Calculated results with some random noise added

{"formula": "β-Ga2O3", "case": "Al interstitial with charge +3", "xc": "approximate r2SCAN", "migration enthalpy (along [0 0 1]) [eV]": 0.69}
{"formula": "ZnTe", "sg": "F-43m", "case": "Ga migration by the interstitial mechanism, zinc-blende, charge +1", "xc": "approximate r2SCAN", "migration enthalpy (in all three dimensions) [eV]": 1.14}
{"formula": "AlN", "sg": "P63mc", "case": "Fe migration by the interstitial mechanism, wurtzite, charge 0, unpaired electrons: 2", "xc": "approximate r2SCAN", "remark": "2 of the search's elastic bands or relaxations gave no result, which could hide a lower path", "energy barrier for diffusion (excluding formation) (within the (0 0 1) plane) [eV]": 1.35}
{"formula": "TiO2", "sg": "I41/amd", "case": "+3 state of In_i, anatase", "xc": "approximate r2SCAN", "migration barrier (in all three dimensions) [eV]": 0.79}
{"formula": "zinc-blende AlAs", "case": "As-site S with an adjacent As vacancy in charge state +2", "xc": "approximate r2SCAN", "remark": "The guest and the vacancy have formal charges of one sign, so they may repel, and be kept together only by the definition", "energy barrier for diffusion (excluding formation) (in all three dimensions) [eV]": 2.22}
{"formula": "Si2N2O", "case": "0 state of the S interstitial, orthorhombic", "xc": "approximate r2SCAN", "energy barrier for diffusion (excluding formation) (along [0 0 1]) [eV]": 0.26}
{"formula": "GaAs", "sg": "F-43m", "case": "B interstitial with charge -1, zinc-blende", "xc": "approximate r2SCAN", "migration barrier (in all three dimensions) [eV]": 0.67}
{"formula": "β-Si3N4", "case": "P(i) carrying total charge -1", "xc": "approximate HSE06", "migration barrier (along [0 0 1]) [eV]": 0.34}
{"formula": "HfZrO4", "sg": "Pc", "case": "interstitial arsenic diffusion, ordered ferroelectric, charge -1", "xc": "approximate r2SCAN", "rate-limiting migration barrier (along [0 0 1]) [eV]": 0.34}
{"formula": "BN", "sg": "F-43m", "case": "interstitial Ta atoms [+2], zinc-blende, unpaired electrons: 1", "xc": "approximate HSE06", "diffusion barrier (in all three dimensions) [eV]": 1.64}
{"formula": "BeO", "case": "S substituting O and migrating via a O vacancy carrying total charge 0, wurtzite", "xc": "approximate r2SCAN", "remark": "At the highest saddle the closed shell isn't the lowest electronic state", "kinetic barrier to long-range diffusion (within the (0 0 1) plane) [eV]": 5.27}
{"formula": "wurtzite ZnO", "case": "+1 state of N interstitial, unpaired electrons: 2", "xc": "approximate HSE06", "hopping barrier for long-range diffusion (in all three dimensions) [eV]": 3.22}
{"formula": "SiGe", "sg": "F-43m", "case": "migration of interstitial Ru, ordered zinc-blende, charge 0, unpaired electrons: 2", "xc": "approximate r2SCAN", "remark": "The search reached its limit of time before it had tried every likely hop, so a lower path is likelier than usual", "migration barrier (in all three dimensions) [eV]": 1.01}